Estimates from a network trained on simulations for known or invented materials (not first-principles results)

Q: What does ML-DFT (r2SCAN) give for BaSrZnP2O8 [P-1] (at a temperature of 300 K)?
A: The lattice thermal diffusivity is 0.70 mm²/s.

Q: What does ML-r2SCAN+rVV10 and r2SCAN give for AuNaSe2 [I-42m]?
A: The largest shear thickness coupling k2 is 2.5 %.

Task: estimate the ML-DFT (r2SCAN) result for Li2TaN4 [P6_3/mmc].
Answer: net moment 0.002 μB/atom

Q: What does ML-DFT (r2SCAN) give for Mg2HfZnRh4 [P4/mmm]?
A: The formation energy with spin-orbit coupling is -0.71 eV/atom.

Q: What does ML-DFT (r2SCAN) give for Ba2Pd4Ir3Ge [P-4m2]?
A: The least unscreened plasma energy over polarisations is 1.69 eV.

Q: What does ML-DFT (r2SCAN) give for Ti6Cu5Ge [Immm]?
A: The colour CIELAB (L*) is 74.6.

Task: estimate the ML-r2SCAN+U result for SrNi2(PO4)2 [R-3].
Answer: highest phonon frequency 1170 cm-1

Q: What does ML-r2SCAN+U give for MgNbMoS6 [P4_2nm]?
A: The distance to the next valence band of its spin is 0.009 eV.

Task: estimate the ML-r2SCAN with HSE06 band edges result for the F_O defect in MgTaO2 [P6_3/mmc] (at the chemical potential limit most favorable to the defect) (remark: further charges may be stable).
Answer: formation energy with Fermi level at valence band top (charge 0) 2.36 eV

Q: What does ML-hybrid DFT (HSE06) give for the C_P defect in GaPO4 [P3_121] (remark: further charges may be stable)?
A: The transition level below conduction band (0/-1) is 4.38 eV.

Q: What does ML-DFT (r2SCAN) give for CuIr2Ga2 [Pmmn]?
A: The interband ε2 (1 eV) is 29.7.

Q: What does ML-DFT (r2SCAN) give for a CaTeO3(10-1) slab [P2_1/c]?
A: The filled surface states above valence top is 0.258 eV.